Estimated by a model fitted to DFT

P63mc PbI2(0001) [4H polytype] on Fd-3m Si(111) / estimated r2SCAN+rVV10 / interfacial work of separation: 0.47 J/m2
tetragonal TiAl3(112)/CsCl-type NdZn(100) stack / estimated r2SCAN+rVV10 / interfacial work of separation: 2.59 J/m2
TiN(001)/Ti-ended Ti2GaC(0001) stack / estimated r2SCAN+rVV10 (remark: this method has passed no lab check, and failed one on pairs that react) / interfacial work of separation: 2.99 J/m2
cubic CaSe(100)/zinc-blende AlSb(110) stack / estimated r2SCAN+rVV10 / interfacial work of separation: 0.5 J/m2
Fm-3m PaN(111) on P6/mmm ScB2(10-11) / estimated r2SCAN+rVV10 / interfacial work of separation: 2.96 J/m2
hexagonal MoN(10-11)/tetragonal TaO2(101) stack / estimated r2SCAN+rVV10 / interfacial work of separation: 2.78 J/m2
tetragonal BaSrTi2O6(100) [perovskite (110)]/tetragonal Si3Ge(112) [diamond structure (110)] stack / estimated r2SCAN+rVV10 / interfacial work of separation: 1.89 J/m2
Sr(001)/MgO(110) stack / estimated r2SCAN+rVV10 (remark: this method failed a lab check: a work of adhesion's change between two substrates) / interfacial work of separation: 1.46 J/m2